ML-DFT-r2SCAN predicts that an AgZr gate on a-HfSiO4 (remark: a learned potential made the glass) has an unrelaxed W_sep of 1.08 J/m2.
ML-DFT-HSE06 predicts that amorphous Sb63Al31Zr6 oxide (remark: a learned potential made the glass) has a predicted band gap E_g including band-tail states of 3.80 eV.
an ML model of a dielectric-dependent hybrid + spin-orbit coupling gives Ba0.5Pb0.5ZrO3/BiScO3 on Sr0.5Pb0.5ZrO3(001) (remark: this method failed a lab check) a conduction band step from Ba0.5Pb0.5ZrO3 to BiScO3 of -0.72 eV.
ML-r2SCAN with HSE06's shift predicts that a-Ta2O5-BaO (37.4 mol% BaO, balance Ta2O5) (remark: a learned potential made the glass; this method failed a lab check) has a predicted optical band gap (Tauc) of 4.81 eV.
ML-DFT-r2SCAN predicts that crystalline Ir3Cu on amorphous HfO2 (remark: a learned potential made the glass) has an unrelaxed W_sep of 1.37 J/m2.
ML-r2SCAN+rVV10 predicts that the (111) cubic TiCu3 surface (Pm-3m, No. 221) has an E_vac − E_F of 4.51 eV.
ML-r2SCAN+rVV10 gives monoclinic Ag2YAlTe3Se (Cm, No. 8) (remark: without LO-TO splitting) a maximum zone-center phonon frequency (no LO-TO splitting) of 339 cm-1.
ML-DD-RSH-CAM gives a Zn-on-Cs antisite defect in ZnCsAsO4 (Cmcm) (remark: further charges may be stable) a (0/+) defect level above the top of the valence band of 5.21 eV.
ML-r2SCAN+rVV10 predicts that amorphous Si58Ta25Ti11Sr6 oxide (remark: a learned potential made the glass) has an elastic modulus (E) of 69 GPa.
ML-DFT-r2SCAN predicts that monoclinic UMoO6 (P2_1/c, No. 14) has an effective hole mass of 6.0 mₑ.
ML-r2SCANh gives BaSO4 (P21/c) a clamped-ion dielectric permittivity ε(∞) of 2.63.
ML-DFT-r2SCAN gives tetragonal Zr2Co4Sn5Au7 (P4/mmm, No. 123) a bulk modulus K of 120 GPa.
ML-DFT-HSE06 gives triclinic C4H10Cs2O12P4Zn2 (P-1, No. 2) a predicted electronic band gap of 6.68 eV.
ML-r2SCAN+rVV10 with HSE06 band edges gives rhombohedral Y2C(0001) deposited on monoclinic ZrSe3(101) (remark: this method failed a lab check) a Schottky barrier Φ_n of 0.22 eV.
ML-r2SCAN with HSE06 band edges gives Rh_Hf in monoclinic HfSnSi2O7 (C2, No. 5) (remark: further charges may be stable) a (−/0) defect level above the top of the valence band of 1.16 eV.
ML-r2SCAN+rVV10 gives Ru(0001) on Ta3N5(011) (pseudobrookite structure) (remark: this method failed a lab check) a reversible work per unit area to separate the interface into two free surfaces of 2.24 J/m2.